Rough figures, taken from calculations and perturbed at random

Within approximate HSE06, the O monovacancy paired with one F atom in place of a host O atom at nearest-neighbour distance in θ-Al2O3 is found to have a binding energy of the neutral pair of 0.5 eV. Substitutional magnesium on the silicon sublattice next to a F_i interstitial in 4H-SiC [P63mc] was studied in approximate HSE06, where its thermodynamic +1/0 level above the valence band equals 0.62 eV. Within approximate HSE06, Mg on the Hf site paired with N at an O site in monoclinic HfO2 is found to have a complex binding energy, Mg_Hf(-2) + N_O(-1) → Mg_Hf–N_O(-3) of -0.75 eV. Within approximate HSE06, a vacant Si site beside P replacing a Si atom in α-quartz SiO2 (remark: P_Si–v_Si(+1) may not be converged) is found to have an energy of the +1/0 transition above the valence band top of 2.73 eV. A complex of Al replacing a Ge atom and Al at a Ge site in rutile GeO2 [P42/mnm] was studied in approximate HSE06, where its -1/-2 level, VBM-referenced equals 0.17 eV. A nearest-neighbor pair of a vacant N site and Be at an Al site in wurtzite AlN [P63mc] was studied in approximate HSE06, where its 0/-1 level, VBM-referenced equals 5.48 eV. A complex of a C_O substitution and titanium replacing a zirconium atom in monoclinic ZrO2 [P21/c] was studied in approximate HSE06, where its binding energy (positive if they attract) (between neutral defects) equals 0.77 eV.